{"compound": "glassy Ta₂₃.₆Al₉.₆O₅₃.₄N₁₃.₄", "method": "ML-r2SCAN+rVV10", "remark": "a learned potential made the glass", "volumetric mass density [g cm⁻³]": 7.23}
{"compound": "glassy Zr₂₁.₇Sc₉.₆Mg₅.₅O₆₃.₂", "method": "ML-r2SCAN+rVV10", "remark": "a learned potential made the glass", "volumetric mass density [g cm⁻³]": 4.85}
{"compound": "amorphous Zn33Ge31W21Ag15 oxide", "method": "ML-r2SCAN+rVV10", "remark": "a learned potential made the glass", "volumetric mass density [g cm⁻³]": 5.76}
{"compound": "glassy germanium-phosphorus-tellurium-sulfur (12 at.% Ge, 10 at.% P, 45 at.% Te and 33 at.% S)", "method": "ML-r2SCAN+rVV10", "remark": "a learned potential made the glass", "volumetric mass density [g cm⁻³]": 4.23}
{"compound": "glassy Ta₂₂Ti₆.₆Ba₁.₅O₆₉.₈", "method": "ML-r2SCAN+rVV10", "remark": "a learned potential made the glass", "volumetric mass density [g cm⁻³]": 6.85}
{"compound": "glassy Zn₄₅.₆Si₂.₉O₅₁.₅", "method": "ML-r2SCAN+rVV10", "remark": "a learned potential made the glass", "volumetric mass density [g cm⁻³]": 5.28}
{"compound": "glassy Al₂₁.₇Si₁₃.₈Sr₃.₉O₅₄N₆.₇", "method": "ML-r2SCAN+rVV10", "remark": "a learned potential made the glass", "volumetric mass density [g cm⁻³]": 3.02}
{"compound": "glassy gallium-silicon-tellurium (16 at.% Ga, 16 at.% Si and 68 at.% Te)", "method": "ML-r2SCAN+rVV10", "remark": "a learned potential made the glass", "volumetric mass density [g cm⁻³]": 4.88}
{"compound": "amorphous Se68Y17Nb15 oxide", "method": "ML-r2SCAN+rVV10", "remark": "a learned potential made the glass", "volumetric mass density [g cm⁻³]": 4.38}
{"compound": "amorphous Si53Ti47 oxynitride with 12% N", "method": "ML-r2SCAN+rVV10", "remark": "a learned potential made the glass", "volumetric mass density [g cm⁻³]": 3.01}
{"compound": "glassy In₂₂.₃W₈.₇Ga₃.₈O₆₅.₂", "method": "ML-r2SCAN+rVV10", "remark": "a learned potential made the glass", "volumetric mass density [g cm⁻³]": 6.74}
{"compound": "glassy Hf₂₅.₁B₁₁.₃O₅₆.₆N₇", "method": "ML-r2SCAN+rVV10", "remark": "a learned potential made the glass", "volumetric mass density [g cm⁻³]": 7.78}
{"compound": "amorphous As62S18Te20", "method": "ML-r2SCAN+rVV10", "remark": "a learned potential made the glass", "volumetric mass density [g cm⁻³]": 4.56}
{"compound": "glassy Si₂₀.₈Al₁₁.₈Y₃.₂O₆₄.₂", "method": "ML-r2SCAN+rVV10", "remark": "a learned potential made the glass", "volumetric mass density [g cm⁻³]": 2.74}
{"compound": "melt-quenched amorphous titanium-nickel-tungsten-phosphorus (58 at.% Ti, 22 at.% Ni, 5 at.% W and 15 at.% P)", "method": "ML-r2SCAN meta-GGA", "remark": "a learned potential made the glass", "volumetric mass density [g cm⁻³]": 6.20}
{"compound": "glassy germanium-selenium-sulfur (16 at.% Ge, 6 at.% Se and 78 at.% S)", "method": "ML-r2SCAN+rVV10", "remark": "a learned potential made the glass", "volumetric mass density [g cm⁻³]": 2.47}
{"compound": "glassy Al₂₆.₄Si₇.₅Hf₃.₈O₆₂.₃", "method": "ML-r2SCAN+rVV10", "remark": "a learned potential made the glass", "volumetric mass density [g cm⁻³]": 3.77}
{"compound": "amorphous B61Si20Zn19 oxide", "method": "ML-r2SCAN+rVV10", "remark": "a learned potential made the glass", "volumetric mass density [g cm⁻³]": 2.52}
{"compound": "glassy lutetium-silicon-selenium (9 at.% Lu, 29 at.% Si and 62 at.% Se)", "method": "ML-r2SCAN+rVV10", "remark": "a learned potential made the glass", "volumetric mass density [g cm⁻³]": 3.91}
{"compound": "melt-quenched amorphous cobalt-iron-tantalum-boron (43 at.% Co, 31 at.% Fe, 4 at.% Ta and 22 at.% B)", "method": "ML-r2SCAN meta-GGA", "remark": "a learned potential made the glass", "volumetric mass density [g cm⁻³]": 8.53}
{"compound": "amorphous Ti79Nb21 oxide", "method": "ML-r2SCAN+rVV10", "remark": "a learned potential made the glass", "volumetric mass density [g cm⁻³]": 4.11}
{"compound": "amorphous Hf91La5Ta4 oxide", "method": "ML-r2SCAN+rVV10", "remark": "a learned potential made the glass", "volumetric mass density [g cm⁻³]": 9.31}
{"compound": "glassy aluminum-germanium-arsenic (55 at.% Al, 32 at.% Ge and 13 at.% As)", "method": "ML-r2SCAN+rVV10", "remark": "a learned potential made the glass", "volumetric mass density [g cm⁻³]": 4.19}
{"compound": "glassy Si₂₄.₄Al₁₁.₆B₅.₄O₂₆.₉N₃₁.₆", "method": "ML-r2SCAN+rVV10", "remark": "a learned potential made the glass", "volumetric mass density [g cm⁻³]": 2.79}
{"compound": "glassy germanium-tellurium-selenium-sulfur (20 at.% Ge, 32 at.% Te, 18 at.% Se and 30 at.% S)", "method": "ML-r2SCAN+rVV10", "remark": "a learned potential made the glass", "volumetric mass density [g cm⁻³]": 4.18}
{"compound": "amorphous Sn41Ga31In28 oxide", "method": "ML-r2SCAN+rVV10", "remark": "a learned potential made the glass", "volumetric mass density [g cm⁻³]": 6.35}
{"compound": "glassy nickel-boron-sulfur (72 at.% Ni, 17 at.% B and 11 at.% S)", "method": "ML-r2SCAN meta-GGA", "remark": "a learned potential made the glass", "volumetric mass density [g cm⁻³]": 7.85}
{"compound": "amorphous Co57La35Ti8 oxide", "method": "ML-r2SCAN+rVV10", "remark": "a learned potential made the glass", "volumetric mass density [g cm⁻³]": 5.86}
{"compound": "glassy germanium-antimony-selenium (12 at.% Ge, 10 at.% Sb and 78 at.% Se)", "method": "ML-r2SCAN+rVV10", "remark": "a learned potential made the glass", "volumetric mass density [g cm⁻³]": 4.46}
{"compound": "amorphous Hf55Se45", "method": "ML-r2SCAN+rVV10", "remark": "a learned potential made the glass", "volumetric mass density [g cm⁻³]": 10.61}
{"compound": "melt-quenched amorphous cobalt-zirconium-boron (58 at.% Co, 12 at.% Zr and 30 at.% B)", "method": "ML-r2SCAN meta-GGA", "remark": "a learned potential made the glass", "volumetric mass density [g cm⁻³]": 7.73}
{"compound": "amorphous N89Nb11 oxide", "method": "ML-r2SCAN+rVV10", "remark": "a learned potential made the glass", "volumetric mass density [g cm⁻³]": 3.47}